crystalline Rh on amorphous ZrO2 with 2 O/nm² between them by ML-r2SCAN (remark: a learned potential made the glass) → rigid work of separation 1.77 J m⁻²
a-Al<sub>2</sub>O<sub>3</sub>/crystalline TaC interface by ML-r2SCAN (remark: a learned potential made the glass) → rigid work of separation 1.45 J m⁻²
Al3Ba on amorphous SiO2 by ML-r2SCAN (remark: a learned potential made the glass) → rigid work of separation 1.50 J m⁻²
a-Al<sub>2</sub>O<sub>3</sub>/crystalline HfTi interface by ML-r2SCAN (remark: a learned potential made the glass) → rigid work of separation 4.25 J m⁻²
a-HfO<sub>2</sub>/RuTa interface by ML-r2SCAN (remark: a learned potential made the glass) → rigid work of separation 3.06 J m⁻²
a-Al<sub>2</sub>O<sub>3</sub>/Mo<sub>3</sub>Ru interface, interfacial oxygen 7 nm⁻² by ML-r2SCAN (remark: a learned potential made the glass) → rigid work of separation 1.97 J m⁻²
W3Ag on amorphous Al2O3 by ML-r2SCAN (remark: a learned potential made the glass) → rigid work of separation 1.25 J m⁻²
a-HfO<sub>2</sub>/crystalline Sc<sub>3</sub>Co interface by ML-r2SCAN (remark: a learned potential made the glass) → rigid work of separation 4.21 J m⁻²
crystalline Mo3Ti on amorphous HfO2 by ML-r2SCAN (remark: a learned potential made the glass) → rigid work of separation 2.92 J m⁻²
a-ZrO<sub>2</sub>/Fe<sub>3</sub>Cd interface by ML-r2SCAN (remark: a learned potential made the glass) → rigid work of separation 0.70 J m⁻²
a-SiO<sub>2</sub>/Zr<sub>3</sub>In interface by ML-r2SCAN (remark: a learned potential made the glass) → rigid work of separation 1.49 J m⁻²
a-Al<sub>2</sub>O<sub>3</sub>/Y interface by ML-r2SCAN (remark: a learned potential made the glass) → rigid work of separation 4.11 J m⁻²
a-Al<sub>2</sub>O<sub>3</sub>/Ca<sub>3</sub>Ru interface by ML-r2SCAN (remark: a learned potential made the glass) → rigid work of separation 2.49 J m⁻²
crystalline Os on amorphous HfSiO4 by ML-r2SCAN (remark: a learned potential made the glass) → rigid work of separation 0.84 J m⁻²
Mn3Pd on amorphous Al2O3 by ML-r2SCAN (remark: a learned potential made the glass) → rigid work of separation 1.35 J m⁻²
a-ZrO<sub>2</sub>/largely disordered HfLu interface, interfacial oxygen 2 nm⁻² by ML-r2SCAN (remark: a learned potential made the glass) → rigid work of separation 5.20 J m⁻²
a-HfO<sub>2</sub>/Mg<sub>3</sub>Ta interface by ML-r2SCAN (remark: a learned potential made the glass) → rigid work of separation 1.91 J m⁻²
a-ZrO<sub>2</sub>/crystalline NbZrN<sub>2</sub> interface by ML-r2SCAN (remark: a learned potential made the glass) → rigid work of separation 2.41 J m⁻²
a-HfO<sub>2</sub>/RuSc interface by ML-r2SCAN (remark: a learned potential made the glass) → rigid work of separation 3.76 J m⁻²
a-ZrO<sub>2</sub>/crystalline Ta<sub>3</sub>Lu interface by ML-r2SCAN (remark: a learned potential made the glass) → rigid work of separation 4.24 J m⁻²
PtSc on amorphous Al2O3 by ML-r2SCAN (remark: a learned potential made the glass) → rigid work of separation 2.72 J m⁻²
a-ZrO<sub>2</sub>/Lu<sub>3</sub>Ca interface by ML-r2SCAN (remark: a learned potential made the glass) → rigid work of separation 4.47 J m⁻²
a-HfO<sub>2</sub>/Ag<sub>3</sub>Al interface by ML-r2SCAN (remark: a learned potential made the glass) → rigid work of separation 1.17 J m⁻²
a-SiO<sub>2</sub>/crystalline Mo<sub>3</sub>HfN<sub>4</sub> interface by ML-r2SCAN (remark: a learned potential made the glass) → rigid work of separation 1.08 J m⁻²